Task: estimate the ML-r2SCAN+rVV10 result for HoMg(100)/NaF(100).
Answer: interfacial dipole 2.50 eV

Task: estimate the ML-r2SCAN+rVV10 result for BaTe2(112)/ZnF2(110).
Answer: interfacial dipole -1.37 eV

Task: estimate the ML-r2SCAN+rVV10 result for Fm-3m Pt(100) on R-3m Sr2NI(0001).
Answer: interfacial dipole 1.41 eV

Task: estimate the ML-r2SCAN+rVV10 result for AlWO4(20-1)/SnO(001).
Answer: interfacial dipole 1.44 eV

Q: What does ML-r2SCAN+rVV10 give for SnWO4(100)/Ta2O5(100)?
A: The interfacial dipole is -0.32 eV.

Task: estimate the ML-r2SCAN+rVV10 result for Pnma NdRhO3(100) on C2/m Bi2PS2(20-1).
Answer: interfacial dipole 0.01 eV

Task: estimate the ML-r2SCAN+rVV10 result for YCuS2(100)/KrF2(112).
Answer: interfacial dipole -1.10 eV

Q: What does ML-r2SCAN+rVV10 give for R-3m LiRhO2(0001) on Cmc21 K2Se3(100)?
A: The interfacial dipole is -1.74 eV.

Task: estimate the ML-r2SCAN+rVV10 result for C2/m NbTe2(10-1) on Fm-3m CeO2(111).
Answer: interfacial dipole 0.32 eV

Task: estimate the ML-r2SCAN+rVV10 result for TaB2(0001)/ScAlO3(100).
Answer: interfacial dipole 1.48 eV

Task: estimate the ML-r2SCAN+rVV10 result for MgAl2Se4(0001)/Ba3P4(010).
Answer: interfacial dipole 0.51 eV

Q: What does ML-r2SCAN+rVV10 give for VIr3(111)/CsF(110), lattice match 2?
A: The interfacial dipole is 3.47 eV.